Estimated by a model fitted to DFT

Task: estimate the ML-predicted HSE06 hybrid DFT result for the (Te_O–Se_O) defect complex in quartz (SiO2) (space group No. 154).
Answer: association energy (isolated defects minus complex) for neutral pair from neutral constituents 0.36 eV